Machine-learning estimates for materials that may not exist (not simulated directly).

Calculations on Nb$_7$AsCl$_{28}$F$_{10}$ (I-4, #82) with ML-r²SCAN+rVV10 yield a band gap pressure coefficient of -32 meV/GPa.
Calculations on RuTa2ON4 (Cmcm) with ML-HSE yield an estimated band gap with SOC of 0.62 eV.
With ML-r²SCAN shifted to the HSE06 gap, we obtain for Ba$_2$GdVO$_6$ (Fm-3m, #225) an estimated energy difference ΔE (absorption onset minus band gap) of 0.198 eV.
Calculations on CrGa$_5$Ni$_3$Rh$_9$ (Cmmm, #65) with ML-r²SCAN yield an imaginary dielectric function ε$_2$ (interband only) at 0.5 eV of 46.
Calculations on GaPO$_4$ (P2$_1$/c, #14) (at 300 K) with ML-r²SCAN yield a phonon frequency below which 50% of the heat is carried of 56.1 cm-1.
Calculations on LiMnIrO$_6$ (C2/c, #15) with ML-r²SCAN+U shifted to the HSE06 gap yield a n(589 nm) of 3.53.
With ML-r²SCAN, we obtain for La2RhPt3Co4 (P-4m2) an unscreened Drude plasma energy of 3.12 eV.
With ML-r²SCANh, we obtain for LuIn2Cu11Si5P3O25 (Cm) a largest site-resolved magnetic moment of 0.48 Bohr magnetons.
With ML-r²SCAN, we obtain for Ti$_6$ZnGe$_2$ (P-62m, #189) a wavelength of the reflectance dip of 477 nm.
With ML-r²SCAN, we obtain for Sc$_2$FeAg$_3$ (P-1, #2) a V/N of 17.9 A^3/atom.
Calculations on Zr$_3$NiNa$_3$Si$_2$ (P-62m, #189) with ML-r²SCAN yield a transverse elastic wave velocity v$_t$ of 3.11 km/s.
Calculations on CaSm$_5$Ga$_6$ (Cmmm, #65) with ML-r²SCAN yield a density of electronic states at ε$_F$ of 0.431 per eV per atom.
With ML-HSE06 with spin–orbit coupling, we obtain for the junction between AlGaSb (Al content 31.25%) and In$_{0.625}$Al$_{0.1875}$Ga$_{0.1875}$As$_{0.75}$Sb$_{0.25}$, (001) orientation, at the in-plane lattice constant of InAs an estimated energy gap of Al$_{0.3125}$Ga$_{0.6875}$Sb of 0.98 eV.
With ML-r²SCAN+rVV10 shifted to the HSE06 gap, we obtain for Mg$_2$TeI$_2$ (R-3m, #166) an ideal solar cell efficiency η (thickness L = 0.5 μm, direct absorption) of 0.6 %.
With ML-r²SCAN+rVV10 and r²SCAN, we obtain for BaLaLiTeSe2 (Cmcm) a polaronic hole mass of 1.29 m_0.
Calculations on SrZn$_7$Cr$_2$IrRh$_{10}$ (I4/mmm, #139) with ML-r²SCAN yield an imaginary dielectric function ε$_2$ (interband only) at 1.25 eV of 39.9.
With ML-r²SCAN shifted to the HSE06 gap, we obtain for RbCs2S2 (I4/mmm) a n$_c$(589 nm) of 1.98.
With ML-r²SCAN, we obtain for Sr$_2$Ir$_2$Ag$_3$ (I4/mmm, #139) an elastic tensor component C$_{12}$ of 51 GPa.
Calculations on MoNi$_5$Pt$_6$ (Immm, #71) with ML-r²SCAN yield a maximum ρλ over the transport axes of 15.5 ×10⁻¹⁶ Ω m².
With ML-r²SCAN, we obtain for Ag6NbVSe8 (P-42m) an in-plane (ab) hole effective mass of 0.75 m_0.
With ML-r²SCAN+rVV10, we obtain for B$_8$H$_{16}$N$_4$S$_2$ (R-3c, #167) an estimated direct gap E$_g$^dir of 4.31 eV.
With ML-r²SCAN, we obtain for TiHf$_2$N$_3$ (P6$_3$/mmc, #194) a product of bulk resistivity and mean free path (ρ$_{0λ}$) along the optimal axis of 12.0 ×10⁻¹⁶ Ω m².
Calculations on Ag$_2$Cr$_3$TaS$_8$ (Pmmm, #47) with ML-r²SCAN yield a visible light transmittance of a 10 nm film of 43.7 %.
Calculations on Ba$_4$V$_3$Cu$_6$PtAu$_{26}$ (C2/m, #12) with ML-r²SCAN yield a lowest plasmon frequency of 10.4 eV.